The numbers that follow are not calculations or measurements: all are machine-learned estimates of what the specified method would give. Some random noise has been added.

The ML-r2SCAN+rVV10 data give the separation energy per unit area (after relaxation, impurity kept on the side that minimizes the energy) for a film of In(101) on C-ended tungsten carbide-type WC(0001) with 3.0 atoms of Ti per square nanometre at the interface (remark: this method has passed no lab check, and failed one on pairs that react) as 2.1 J/m².
The ML-r2SCAN relaxed separation work (lower of the values for leaving the impurity on the film or on the substrate) for Rh(111)/In2O3(0001) (corundum structure) with Cl at 0.69 monolayer coverage between film and substrate (remark: not checked against measurements) is 0.1 J/m2.
For the Cu3Au(111)/rutile-type IrO2(110) boundary decorated with 5.0 atoms of Mn per square nanometre (remark: this method has passed no lab check, and failed one on pairs that react), ML-r2SCAN+rVV10 gives the relaxed film-substrate work of separation as 2.2 J/m2.
Entry for the In(101)/Mo2N(100) (anti-anatase structure) boundary decorated with H at an areal density of 13.4 nm^-2 (remark: not checked against measurements): ML-r2SCAN relaxed separation energy per unit area = 0.5 J/m².
For Sb(0001) on Nb-ended NbB2(0001) (aluminium diboride structure) with 5.5e14 atoms/cm² of H where the two meet (remark: this method has passed no lab check, and failed one on pairs that react), the separation energy per unit area (after relaxation, impurity kept on the side that minimizes the energy) at the ML-r2SCAN+rVV10 level of theory is 1.4 J/m².
